Estimates only: a machine-learned model predicted what each named method would give, and no value below is a calculation or measurement. Some random noise has been added.

For the binding energy for neutral defects (energy cost of separating the pair) of La on Mo's site next to interstitial Ag in 2H-MoS2 (P63/mmc), ML-HSE06 hybrid DFT yields 1.58 eV.
Next is the Mn_i–Hf_i center in baddeleyite (zirconia), where ML-HSE06 hybrid DFT puts the Eb (neutral defects, positive if bound) at 0.5 eV.
ML-HSE06 hybrid DFT predicts the complex binding energy (sum of the two neutral formation energies minus that of the neutral pair) for a single phosphorus atom replacing S directly beside the phosphorus-on-Mo substitution in 1L MoS2 to be about 1.3 eV.
With exchange and correlation described by ML-HSE06 hybrid DFT, the neutral-pair binding energy for the nearest-neighbour configuration of selenium on the S sublattice and one bismuth atom in place of a host S atom in 1L WS2 is about 0.55 eV.
ML-HSE06 hybrid DFT | a vacancy of Mg next to Pt on Mg's site in MgO (Fm-3m) | binding energy (positive if they attract) (between neutral defects) | 4.45 eV
The ML-HSE06 hybrid DFT number for the binding energy (isolated defects minus complex) for neutral defects of P on Al's site next to interstitial Mn in theta-Al2O3 (C2/m) is 2.0 eV.
Going by ML-HSE06 hybrid DFT, the binding energy Eb (energy released on pairing) for neutral defects for a defect pair of Te replacing O and an interstitial vanadium atom in A-La2O3 should be 0.1 eV.
Our ML-HSE06 hybrid DFT estimate of the association energy for neutral pair from neutral constituents (isolated defects minus complex) for C on Be's site next to C on O's site in wurtzite BeO (P63mc) is 6.5 eV.
With exchange and correlation described by ML-HSE06 hybrid DFT, the complex binding energy (positive if bound) for neutral pair from neutral constituents for the P–Co complex (P_O–Co_i) in rhombohedral LaAlO3 is 4.1 eV.
Within ML-HSE06 hybrid DFT, the complex binding energy (neutral pair from neutral constituents, isolated defects minus complex) for a N–Bi defect pair (N_i–Bi_Ti) in tetragonal SrTiO3 (I4/mcm) comes to 2.82 eV.
The binding energy (neutral defects, isolated defects minus complex) that ML-HSE06 hybrid DFT assigns to a complex of tungsten replacing titanium and selenium replacing oxygen in rutile titania is about 0.3 eV.
What does ML-HSE06 hybrid DFT give for the binding energy of the complex (neutral defects, energy released on pairing) of a vacancy of Al next to Re on Al's site in wurtzite AlN (P63mc)? 2.37 eV.
As for a defect pair of a vacant Ga site and Zn-site Al in InGaZnO4 (P2/m, ordered alloy phase), the binding energy of the complex (energy released on pairing) for neutral defects with ML-HSE06 hybrid DFT comes out at 2.74 eV.
ML-HSE06 hybrid DFT predicts the binding energy (positive if they attract) (between neutral defects) for the Y-Nb pair (Y<sub>W</sub>–Nb<sub>i</sub>) in 2H-tungsten(IV) sulfide (P6<sub>3</sub>/mmc) to be about 2.0 eV.
